Rough figures, taken from calculations and perturbed at random

wurtzite GaN (P63mc), substitutional Fe on the Ga site with one H atom in an interstitial position as its nearest neighbour by approximate HSE06 => charge-neutral pair binding energy 2.31 eV
α-quartz SiO2, Al on Si's site next to interstitial H by approximate HSE06 => binding energy of the complex formed via Al_Si(-1) + H_i(+1) → Al_Si–H_i(0) 1.59 eV
InGaZnO4 (P2/m), Li_Zn-Sn_In pair, an ordered alloy by approximate HSE06 => binding energy of the +1 complex -0.28 eV
zinc-blende SiGe, vacancy of Si next to interstitial H, an ordered alloy by approximate HSE06 => binding energy (positive if they attract) (v_Si(0) + H_i(+1) → v_Si–H_i(+1)) 1.27 eV
4H-SiC, complex of carbon substituting for silicon and a Sc_Si substitution by approximate HSE06 => complex binding energy for total charge 0 0.62 eV
Hf0.5Zr0.5O2 in hafnia's polar orthorhombic form, with Hf and Zr in alternate (001) planes, Al_Hf-Ti_Hf pair by approximate HSE06 (remark: Al_Hf–Ti_Hf can rearrange into a lower defect) => binding energy (attraction positive) for Al_Hf(-1) + Ti_Hf(0) → Al_Hf–Ti_Hf(-1) 0.26 eV
monoclinic ZrO2, Ca occupying one Zr site adjacent to an empty O lattice site by approximate HSE06 (remark: the host may rearrange around Ca_Zr–v_O(+2); a lower state of Ca_Zr–v_O(+2) may be missing; the host may rearrange around Ca_Zr(0)) => binding energy at E_F = the host's own trapped hole's level 1 eV
HfO2 (Pca21), La at a Hf site next to a Ta_Hf substitution by approximate HSE06 => E_B (neutral) 4.72 eV
wurtzite AlN, Hf on Al's site next to interstitial N by approximate HSE06 => stabilization energy of the pair in Hf_Al(+1) + N_i(+1) → Hf_Al–N_i(+2) -0.78 eV
β-Ga2O3, Fe_Ga-Sn_Ga pair by approximate HSE06 => binding energy associated with Fe_Ga(-1) + Sn_Ga(+1) → Fe_Ga–Sn_Ga(0) 0.84 eV
diamond cubic Si (Fd-3m), nearest-neighbour pair of an interstitial N atom and Se on the Si sublattice by approximate HSE06 => binding energy when E_F lies at the valence band's top 0.27 eV
anatase TiO2, Mg on the Ti sublattice in the first coordination shell of the F-on-O substitution by approximate HSE06 => binding energy of the neutral pair 2.98 eV
corundum (Al2O3), yttrium in place of one aluminum atom beside carbon at an oxygen site by approximate HSE06 (remark: the host may rearrange around C_O–Y_Al(+2)) => binding energy of the pair in charge state +2 0.42 eV
bulk hexagonal BN, N on B's site next to Si on B's site by approximate HSE06 (remark: the host may rearrange around N_B–Si_B(0)) => complex binding energy with E_F at mid-gap 0.27 eV
bulk 2H-WSe2, N_Se substitutional defect adjacent to the Ta_W substitutional defect by approximate HSE06 => complex binding energy with E_F at the valence band's top 0.48 eV
germanium, complex of one Si atom in place of a host Ge atom and one S atom in place of a host Ge atom at nearest-neighbour separation by approximate HSE06 => binding energy associated with S_Ge(+2) + Si_Ge(0) → S_Ge–Si_Ge(+2) -0.31 eV
2H-MoS2, H_i interstitial beside a Mo vacancy by approximate HSE06 (remark: v_Mo–H_i(-3) may not be converged; v_Mo(-3) may not be converged) => binding energy (positive if they attract) (Fermi level at the conduction band's bottom) 1.93 eV
CaF2 (Fm-3m), O occupying one F site next to a single Y atom replacing Ca by approximate HSE06 => complex binding energy, O_F(0) + Y_Ca(+1) → O_F–Y_Ca(+1) -0.51 eV
wurtzite ZnO, first-neighbour pair formed by the Sn-on-Zn substitution and the Cl_O substitutional defect by approximate HSE06 => binding energy in the neutral charge state -0.51 eV
quartz-type GeO2, complex of Al substituting for Ge and Si on the Ge site by approximate HSE06 => E_B (neutral) -0.41 eV
β-Si3N4, Mg replacing a Si atom next to a H atom at an interstitial site by approximate HSE06 => energy lowering upon pairing, Mg_Si(-2) + H_i(+1) → Mg_Si–H_i(-1) 1.88 eV